| compound | symmetry | theory | formation energy per atom [eV atom⁻¹] |
|---|---|---|---|
| Ca₂In₆Cu₁₈Pt | P2₁, no. 4 | ML-r2SCAN | -0.1 |